Machine-learned estimates follow: all values approximate what the named method would give, and none is a calculation or measurement. Some random noise has been added.

With surrogate r2SCAN, the interfacial work of separation for the Fe(110)/Pt-ended PtCoO2(0001) (delafossite structure) junction incorporating 2.9 atoms of C per square nanometre (remark: not checked against measurements) is about 4.9 J/m².
Going by surrogate r2SCAN, the segregation energy (final minus initial energy as the dopant leaves the semiconductor interior for the best interface site) for the Ta interstitial at the junction of Rh (fcc) and Si(111) (remark: an idealized interface) should be about -2.1 eV.
With surrogate HSE06, the capture energy (drop in energy on adding one neutral interstitial to the neutral cluster) for the BV cluster in Si after capturing a single Mn interstitial is 4.0 eV.
For a system consisting of a single Al atom replacing Si at the junction of Pb and Si(001) (remark: an idealized interface), the surrogate r2SCAN segregation energy per atom (most stable interface position minus a position inside the semiconductor) is -1.2 eV.
The surrogate r2SCAN data give the impurity-modified work of separation for an overlayer of Pd(111) on rutile-type OsO2(110) with B at 3.3 atoms per nm² at the buried interface (remark: not checked against measurements) as 1.67 J/m².
We report the surrogate HSE06 total binding energy (neutral cluster relative to all its separate neutral parts, positive if bound) for a vacant site bordered by one In and three Zn in substitutional positions in germanium as about 3.56 eV.
Checked the surrogate r2SCAN segregation energy per dopant atom for the Zn-on-Si substitution at the buried interface of Lu-covered Si(001) (remark: an idealized interface) and got -2.34 eV.
